Cd(IO3)2 in P21 by ML-HSE06 => predicted band-gap energy 4.8 eV
orthorhombic GeSe in No. 42 by ML-HSE06 => predicted band-gap energy 0.8 eV
orthorhombic Mg5HfO4(BO3)2 in No. 26 by ML-HSE06 => predicted band-gap energy 5.2 eV
monoclinic Rb3Nd3Bi4S8O28 in No. 14 by ML-HSE06 (remark: 4f levels left out) => predicted band-gap energy 4.3 eV
triclinic Mg4Zn7HfSe12 in No. 1 by ML-HSEsol => predicted band-gap energy 1.0 eV
SrInAlO4 in Pnma by ML-HSE06 => predicted band-gap energy 4.3 eV
hexagonal Ba3MnRu2O9 in No. 194 by ML-HSE06 => predicted band-gap energy 1.7 eV
monoclinic Al3FeAu4O12 in No. 12 by ML-HSE06 => predicted band-gap energy 2.6 eV
orthorhombic Mg10Mn3Cd5S18 in No. 33 by ML-HSE06 => predicted band-gap energy 3.3 eV
monoclinic Na2PaScSe4 in No. 10 by ML-HSE06 => predicted band-gap energy 0.0 eV
trigonal ScGa3SiC4 in No. 156 by ML-HSE06 => predicted band-gap energy 1.2 eV
monoclinic ordered Cs0.5Rb0.5Hf4NO7 in No. 8 by ML-HSE06 => predicted band-gap energy 4.8 eV
rhombohedral HgIn2SnO6 in No. 146 by an ML model of an optimally tuned hybrid with spin-orbit coupling => predicted band-gap energy 2.3 eV
tetragonal Li3PbBi3ZnCl16 in No. 81 by ML-HSE06 => predicted band-gap energy 4.3 eV
Rb2C6O4Cl2·2H2O in P21/c by ML-HSE06 => predicted band-gap energy 2.6 eV
triclinic KMn3AlO8 in No. 2 by ML-HSE06 => predicted band-gap energy 3.5 eV
orthorhombic Dy2PdGeO6 in No. 74 by ML-HSE06 (remark: 4f levels left out) => predicted band-gap energy 2.5 eV
cubic PbBrF6 in No. 225 by ML-HSE06 => predicted band-gap energy 0.7 eV
triclinic C13H6CrO5 in No. 2 by ML-HSE06+D3 => predicted band-gap energy 3.2 eV
tetragonal BaIr2GaP in No. 129 by ML-HSE06 => predicted band-gap energy 0.0 eV
rhombohedral Sc2Zr3Ir3Cu2Sn2Sb3 in No. 160 by ML-HSE06 => predicted band-gap energy 0.8 eV
orthorhombic C20H14O2 in No. 62 by ML-DD-r2SCANH with spin-orbit coupling => predicted band-gap energy 4.1 eV
Rb3CeU2O9 in P3m1 by ML-GW (G0W0@r2SCAN) => predicted band-gap energy 2.4 eV
rhombohedral Cs3B6O10F in No. 160 by ML-HSE06 => predicted band-gap energy 7.0 eV